- Au4RhMg2 (space group I4/mmm): ML-DFT-r2SCAN resistivity at 300 K 12 μΩ cm